{"formula": "Y2Ni2O5", "sg": "P2_1/m", "xc": "ML-r2SCAN+U+rVV10", "highest spin moment in any atom-centred sphere [μB]": 1.6}
{"formula": "CdMnO3", "sg": "Pm-3m", "case": "neutral oxygen vacancy (V_O)", "xc": "ML-r²SCAN", "vacancy-induced Δμ_tot [μB]": 0.02}
{"formula": "YScS2", "sg": "R-3m", "xc": "ML-r²SCAN", "K/μ": 1.9}
{"formula": "PbVO4F", "sg": "C2/m", "xc": "ML-r2SCAN with spin–orbit coupling", "conduction-band spin splitting Δ_c [meV]": 0}